Machine-learning estimates for known or invented materials:

At the ML-r2SCAN+rVV10 level, C₄H₇BF₂N₂O₂ (space group #14) shows a rigidity modulus of 7.8 GPa. At the ML-r2SCAN with HSE06 band edges level, the point defect Ge_P in chalcopyrite MgGeP₂ (remark: further charges may be stable) shows a (+/0) defect level above the top of the valence band of 0.34 eV. According to ML-HSE06 + SOC, the junction between Ga₀.₅₆₂₅In₀.₄₃₇₅As and GaSb₀.₂₅As₀.₇₅ on AlAs₀.₅Sb₀.₅(110) (remark: this method failed a lab check) has a valence band lineup (first layer measured from the second layer) of -0.26 eV. At the ML-r²SCAN level, the YNi₃/CdSe(0001̄) interface shows an interface energy per unit area of -0.72 J/m². At the ML-r²SCAN level, Ge in dilute solid solution in Si (space group #229) shows a solution energy relative to the elemental solute of 0.43 eV. At the ML-r2SCAN+rVV10 level, KScGe₃SbP₆ (space group #44) shows a compression modulus of 41.6 GPa. At the ML-r²SCAN level, the (0001) face of La₂GeIr₃ (space group #194) shows a specific surface energy of 1.35 J/m². At the ML-r2SCAN+U+rVV10 level, Ni₃GeO₅ (space group #7) shows an E_f of -1.45 eV atom⁻¹.